Calculated results with some random noise added

With approximate HSE06, we obtain for C_Si–F_C in 4H-CSi a binding energy (positive if they attract) (C_Si(0) + F_C(+2) → C_Si–F_C(+2)) of 2.33 eV.
With approximate HSE06, we obtain for Mg on Al's site next to Zr on Al's site in alpha-Al2O3 (R-3c) a binding energy (positive if they attract) (Mg_Al(-1) + Zr_Al(0) → Mg_Al–Zr_Al(-1)) of 0.33 eV.
Calculations on F on N's site next to Mg on Ga's site in wurtzite GaN (P63mc) with approximate HSE06 yield a binding energy (positive if they attract) (Fermi level at the valence band's top) of 1.47 eV.
Calculations on Hf_Zr–v_Zr in monoclinic O2Zr with approximate HSE06 (remark: Hf_Zr–v_Zr can rearrange into a lower defect; v_Zr can rearrange into a lower defect) yield a binding energy (positive if they attract) (Hf_Zr(0) + v_Zr(-4) → Hf_Zr–v_Zr(-4)) of -0.02 eV.
With approximate HSE06, we obtain for Ca_Al–v_Al in wurtzite AlN (P63mc, no. 186) (remark: Ca_Al–v_Al(+2) can rearrange into a lower defect; the host may rearrange around Ca_Al–v_Al(+2); Ca_Al–v_Al can rearrange into a lower defect; v_Al can rearrange into a lower defect) a binding energy (positive if they attract) (Ca_Al(+1) + v_Al(+1) → Ca_Al–v_Al(+2)) of 2.07 eV.
With approximate HSE06, we obtain for Al on Si's site next to interstitial H in beta-Si3N4 (P63/m) a binding energy (positive if they attract) (Al_Si(-1) + H_i(+1) → Al_Si–H_i(0)) of 0.94 eV.
With approximate HSE06, we obtain for Al_Hf–Nb_Hf in monoclinic HfO2 (P21/c, no. 14) a binding energy (positive if they attract) (Al_Hf(-1) + Nb_Hf(-1) → Al_Hf–Nb_Hf(-2)) of -0.15 eV.
Calculations on Li on Ga's site next to Si on Ga's site in β-Ga2O3 (C2/m) with approximate HSE06 yield a binding energy (positive if they attract) (Fermi level at the host's own trapped hole's level) of -0.43 eV.